aluminum containing dissolved sulfur at 400 kelvin by ML-r2SCAN => grain boundary segregation free energy -1.10 eV
LaBiGeO5 in Pbca by ML-r2SCAN => formation energy -2.36 eV atom⁻¹
interface of β-(AlxIn1−x)2O3 (x = 0.75) with β-AlInxGa1−xO3 (x = 0.25) on a (001) β-Ga2O3 substrate by an ML model of a dielectric-dependent hybrid+SOC (remark: this method failed a lab check) => valence band lineup (β-Al1.5In0.5O3 measured from β-AlIn0.25Ga0.75O3) -0.13 eV
Pu2Be2Mo2O7F10 in #6 by ML-r2SCAN+U+rVV10 => formation energy -3.05 eV atom⁻¹